Estimated by a model fitted to DFT

diamond cubic Si (Fd-3m), Sc on Si's site next to Se on Si's site | surrogate hybrid DFT (HSE06) (remark: shallow levels aren't counted) | transition level above valence band (+1/0) 0.94 eV
HfO2 (Pca21), Al on Hf's site next to interstitial O | ML-estimated hybrid DFT (HSE06) (remark: shallow levels aren't counted) | transition level above valence band (+1/0) 1.35 eV
HfSiO4 (I41/amd), P on Hf's site next to interstitial F | ML-estimated hybrid DFT (HSE06) | binding energy (positive if they attract) (P_Hf(+1) + F_i(+1) → P_Hf–F_i(+2)) 0.45 eV
aluminum arsenide (AlAs), Ge(Al)-Ge(Al) associate | surrogate hybrid DFT (HSE06) (remark: shallow levels aren't counted) | transition level above valence band (+2/+1) 2.03 eV